At the ML-r2SCAN meta-GGA level, a stack with Ce oxide between amorphous SiO2 and amorphous HfO2 at a coverage of 3.6×10¹⁴ cations/cm² (remark: a learned potential made the glass; this method failed a lab check; the HfO2 is largely crystalline) shows a ΔVth of -0.49 V. At the ML-r2SCAN meta-GGA level, amorphous SiO2/HfO2 with an oxide layer of Sc, at 3.6×10¹⁴ cations/cm² (remark: a learned potential made the glass; this method failed a lab check; the HfO2 is largely crystalline) shows a ΔVth of -0.12 V. According to ML-r2SCAN meta-GGA, an amorphous SiO2/HfO2 stack with an oxide layer whose cations are 50% lanthanum and 50% ytterbium (remark: a learned potential made the glass; this method failed a lab check; the HfO2 is largely crystalline) has a ΔVth of -0.47 V. According to ML-r2SCAN meta-GGA, an amorphous SiO2/HfO2 stack with an oxide layer whose cations are 75% lutetium and 25% tungsten (remark: a learned potential made the glass; this method failed a lab check; the HfO2 is largely crystalline) has a ΔVth of -0.12 V. According to ML-r2SCAN meta-GGA, an amorphous SiO2/HfO2 stack with an oxide layer whose cations are 75% technetium and 25% calcium (remark: a learned potential made the glass; this method failed a lab check; the HfO2 is largely crystalline) has a ΔVth of -0.43 V. At the ML-r2SCAN meta-GGA level, amorphous SiO2/HfO2 with an oxide layer of 75% La and 25% Cs (remark: a learned potential made the glass; this method failed a lab check; the HfO2 is largely crystalline) shows a ΔVth of -0.96 V. According to ML-r2SCAN meta-GGA, an amorphous SiO2/HfO2 stack with an oxide layer whose cations are 50% aluminum and 50% bismuth (remark: a learned potential made the glass; this method failed a lab check; the HfO2 is largely crystalline) has a ΔVth of -0.35 V. According to ML-r2SCAN meta-GGA, an amorphous SiO2/HfO2 stack with an oxide layer whose cations are 75% gadolinium and 25% tellurium (remark: a learned potential made the glass; this method failed a lab check; the HfO2 is largely crystalline) has a ΔVth of -0.47 V. At the ML-r2SCAN meta-GGA level, an amorphous SiO2/HfO2 stack with an oxide layer whose cations are 50% europium and 50% vanadium (remark: a learned potential made the glass; this method failed a lab check; the HfO2 is largely crystalline) shows a ΔVth of -0.27 V. At the ML-r2SCAN meta-GGA level, an amorphous SiO2/HfO2 stack with an oxide layer whose cations are 75% zirconium and 25% cerium (remark: a learned potential made the glass; this method failed a lab check; the HfO2 is largely crystalline) shows a ΔVth of -0.29 V. According to ML-r2SCAN meta-GGA, a stack with Sr oxide between amorphous SiO2 and amorphous HfO2 at a coverage of 10.9×10¹⁴ cations/cm² (remark: a learned potential made the glass; this method failed a lab check; the HfO2 is largely crystalline) has a ΔVth of -1.15 V. According to ML-r2SCAN meta-GGA, an amorphous SiO2/HfO2 stack with an oxide layer whose cations are 75% protactinium and 25% gallium (remark: a learned potential made the glass; this method failed a lab check; the HfO2 is largely crystalline) has a ΔVth of -0.13 V. According to ML-r2SCAN meta-GGA, amorphous SiO2/HfO2 with an oxide layer of 50% Nb and 50% Sn (remark: a learned potential made the glass; this method failed a lab check; the HfO2 is largely crystalline) has a ΔVth of -0.16 V. According to ML-r2SCAN meta-GGA, an amorphous SiO2/HfO2 stack with an oxide layer whose cations are 75% titanium and 25% zirconium (remark: a learned potential made the glass; this method failed a lab check; the HfO2 is largely crystalline) has a ΔVth of -0.07 V. At the ML-r2SCAN meta-GGA level, an amorphous SiO2/HfO2 stack with an oxide layer whose cations are 75% boron and 25% vanadium (remark: a learned potential made the glass; this method failed a lab check; the HfO2 is largely crystalline) shows a ΔVth of -0.16 V. At the ML-r2SCAN meta-GGA level, an amorphous SiO2/HfO2 stack with an oxide layer whose cations are 75% scandium and 25% tantalum (remark: a learned potential made the glass; this method failed a lab check; the HfO2 is largely crystalline) shows a ΔVth of -0.10 V. At the ML-r2SCAN meta-GGA level, amorphous SiO2/HfO2 with an oxide layer of 75% Mg and 25% B (remark: a learned potential made the glass; this method failed a lab check; the HfO2 is largely crystalline) shows a ΔVth of -0.29 V. At the ML-r2SCAN meta-GGA level, an amorphous SiO2/HfO2 stack with an oxide layer whose cations are 50% dysprosium and 50% rubidium (remark: a learned potential made the glass; this method failed a lab check; the HfO2 is largely crystalline) shows a ΔVth of -1.20 V. At the ML-r2SCAN meta-GGA level, an amorphous SiO2/HfO2 stack with an oxide layer whose cations are 75% polonium and 25% holmium (remark: a learned potential made the glass; this method failed a lab check; the HfO2 is largely crystalline) shows a ΔVth of -0.78 V. At the ML-r2SCAN meta-GGA level, a-SiO2/(Ce,Sm)Ox/a-HfO2 (interlayer with Ce:Sm = 50:50 and 10.9×10¹⁴ cations cm⁻²) (remark: a learned potential made the glass; this method failed a lab check; the HfO2 is largely crystalline) shows a ΔVth of -0.48 V. At the ML-r2SCAN meta-GGA level, an amorphous SiO2/HfO2 stack with an oxide layer whose cations are 75% cerium and 25% calcium (remark: a learned potential made the glass; this method failed a lab check; the HfO2 is largely crystalline) shows a ΔVth of -0.55 V. At the ML-r2SCAN meta-GGA level, an amorphous SiO2/HfO2 stack with an oxide layer whose cations are 75% strontium and 25% magnesium (remark: a learned potential made the glass; this method failed a lab check; the HfO2 is largely crystalline) shows a ΔVth of -1.01 V. At the ML-r2SCAN meta-GGA level, an amorphous SiO2/HfO2 stack with an oxide layer whose cations are 50% gadolinium and 50% tin (remark: a learned potential made the glass; this method failed a lab check; the HfO2 is largely crystalline) shows a ΔVth of -0.23 V. At the ML-r2SCAN meta-GGA level, an amorphous SiO2/HfO2 stack with an oxide layer whose cations are 75% cesium and 25% yttrium (remark: a learned potential made the glass; this method failed a lab check; the HfO2 is largely crystalline) shows a ΔVth of -1.79 V.